Br2ScN3 in P-3m1
functional: ML-r2SCAN meta-GGA
remark: without LO-TO splitting
top zone-centre optical mode: 1925 cm⁻¹

NaInTe2Ir2S6 in P2_1/c, monoclinic, (111)-oriented surface
functional: ML-r2SCAN meta-GGA
surface energy per unit area: 0.63 J m⁻²

amorphous W93Ge7 oxide
functional: ML-r2SCAN+rVV10
remark: a learned potential made the glass
Young's modulus (Y): 39.2 GPa

SnSr4O6 in R-3c, rhombohedral, neutral oxygen vacancy (VO), O-rich
functional: ML-r2SCAN+rVV10
formation energy: 5.14 eV